Calculated results with some random noise added

[approximate HSE] zircon-type ZrSiO₄, N_O–N_O (remark: N_O–N_O(+4) may not be converged; the host may rearrange around N_O–N_O(+4); N_O(+5) can rearrange into a lower defect; N_O(+5) may not be converged; the host may rearrange around N_O(+5)): Eb (EF at the VBM, > 0 is attractive) = -2.7 eV
[approximate HSE] C-type yttrium(III) oxide, v_Y–v_O (remark: the host may rearrange around v_O–v_Y(+3); the host may rearrange around v_Y(+1)): Eb (v_O•• + v_Y• ⇌ (v_O–v_Y)•••, > 0 is attractive) = 1.21 eV
[approximate HSE] sapphire (aluminium oxide), Zr_Al–N_O: Eb (EF at midgap, > 0 is attractive) = 1.15 eV
[approximate HSE] dicopper oxide (Cu₂O) in Pn3̄m, v_O–Cl_O (remark: the host may rearrange around Cl_O(-1)): Eb (Cl_O′ + v_O× ⇌ (Cl_O–v_O)′, > 0 is attractive) = 0.06 eV
[approximate HSE] wurtzite gallium(III) nitride, Hᵢ–In_Ga: Eb (In_Ga× + Hᵢ′ ⇌ (In_Ga–Hᵢ)′, > 0 is attractive) = 0.17 eV
[approximate HSE] 4H-SiC in P63mc, vacancy of C next to a vacancy of Si (remark: v_Si can rearrange into a lower defect): Eb (v_C× + v_Si′′′ ⇌ (v_C–v_Si)′′′, > 0 is attractive) = 3.58 eV
[approximate HSE] 2H-molybdenum(IV) sulfide in P6₃/mmc, F_S–Cl_S: Eb (Cl_S• + F_S× ⇌ (Cl_S–F_S)•, > 0 is attractive) = 0.08 eV
[approximate HSE] low quartz (silicon dioxide), B_Si–Al_Si: Eb (Al_Si′ + B_Si× ⇌ (Al_Si–B_Si)′, > 0 is attractive) = 0.58 eV
[approximate HSE] rutile stannic oxide, v_Sn–Sb_Sn (remark: Sb_Sn–v_Sn(+1) can rearrange into a lower defect; the host may rearrange around Sb_Sn–v_Sn(+1); Sb_Sn–v_Sn can rearrange into a lower defect; v_Sn(0) can rearrange into a lower defect; the host may rearrange around v_Sn(0); v_Sn can rearrange into a lower defect): Eb (EF at the VBM, > 0 is attractive) = 0.74 eV
[approximate HSE] h-BN in P63/mmc, Mg on B's site next to a vacancy of B (remark: Mg_B–v_B(-2) may not be converged; Mg_B–v_B can rearrange into a lower defect; v_B can rearrange into a lower defect): Eb (Mg_B′ + v_B′ ⇌ (Mg_B–v_B)′′, > 0 is attractive) = 1.94 eV
[approximate HSE] ZB gallium(III) arsenide, N_As–Ga_As: Eb (Ga_As′ + N_As× ⇌ (Ga_As–N_As)′, > 0 is attractive) = 0.26 eV
[approximate HSE] HZO (HfZrO₄) in Pc, Hᵢ–v_O, ordered alloy structure (remark: the atom fills the vacancy): Eb (v_O× + Hᵢ• ⇌ (v_O–Hᵢ)•, > 0 is attractive) = 2.63 eV
[approximate HSE] polar orthorhombic hafnium dioxide in Pca2₁, v_O–Y_Hf: Eb (Y_Hf′ + v_O′′ ⇌ (Y_Hf–v_O)′′′, > 0 is attractive) = -0.18 eV
[approximate HSE] B3 aluminum arsenide, Te_As–Si_Al: Eb (EF at the CBM, > 0 is attractive) = 1.14 eV
[approximate HSE] diamond cubic Si in Fd-3m, vacancy of Si next to a vacancy of Si: Eb (v_Si× + v_Si• ⇌ (v_Si–v_Si)•, > 0 is attractive) = 2.18 eV
[approximate HSE] CuAu-I ordered InGaAs₂ in P4̄m2, v_Ga–Si_In, ordered alloy structure (remark: Si_In–v_Ga can rearrange into a lower defect; v_Ga can rearrange into a lower defect): Eb (EF at the CBM, > 0 is attractive) = 0.59 eV
[approximate HSE] zinc-blende indium(III) phosphide in F4̄3m, Be_In–Be_In (remark: the host may rearrange around Be_In–Be_In(0)): Eb (Be_In′ + Be_In′ + 2 h⁺ ⇌ (Be_In–Be_In)×, > 0 is attractive) = 0.13 eV
[approximate HSE] zircon-type hafnium orthosilicate, Hᵢ–v_Si (remark: v_Si(-4) may not be converged; v_Si can rearrange into a lower defect): Eb (EF at the CBM, > 0 is attractive) = -1.25 eV
[approximate HSE] InGaZnO4 in P2/m, Sn on In's site next to interstitial O, an ordered alloy: Eb (neutral defects, > 0 is attractive) = 0.53 eV
[approximate HSE] wurtzite AlN in P63mc, B on Al's site next to Zr on Al's site: Eb (B_Al× + Zr_Al× ⇌ (B_Al–Zr_Al)×, > 0 is attractive) = 0.53 eV
[approximate HSE] zinc-blende SiGe in F-43m, B on Ge's site next to a vacancy of Si, an ordered alloy: Eb (B_Ge′ + v_Si× ⇌ (B_Ge–v_Si)′, > 0 is attractive) = -0.19 eV
[approximate HSE] antiferrodistortive strontium titanium oxide, Na_Sr–Mg_Ti (remark: sensitive to the host's soft mode; the perfect host can distort, which the reference lacks): Eb (Mg_Ti′′ + Na_Sr′ ⇌ (Mg_Ti–Na_Sr)′′′, > 0 is attractive) = -0.38 eV
[approximate HSE] β-Ga2O3 in C2/m, N on O's site next to interstitial H: Eb (neutral defects, > 0 is attractive) = 3.31 eV
[approximate HSE] monoclinic zirconium oxide, Sc_Zr–N_O: Eb (N_O′ + Sc_Zr′ ⇌ (N_O–Sc_Zr)′′, > 0 is attractive) = -0.5 eV